Rough figures, taken from calculations and perturbed at random

At the approximate r²SCAN level, tungsten hopping between interstitial positions in bixbyite yttrium oxide [Ia-3] (q = +2, unpaired electrons: 2) shows a three-dimensional migration energy of 1.91 eV.
At the approximate r²SCAN level, H migration by the interstitial mechanism in BAs [F-43m] (zinc-blende, charge +1) shows a three-dimensional migration energy of 0.05 eV.
According to approximate r²SCAN, titanium-vacancy-assisted migration of titanium-site aluminum in anatase titanium dioxide [I41/amd] (q = -5) (remark: The guest and the vacancy have formal charges of one sign, so they may repel, and be kept together only by the definition) has a migration barrier in the (1 0 -1) plane of 2.7 eV.
According to approximate HSE06, sodium hopping between interstitial positions in orthorhombic disilicon dinitride oxide [Cmc21] (q = +1) has a migration barrier along [0 0 1] of 0.88 eV.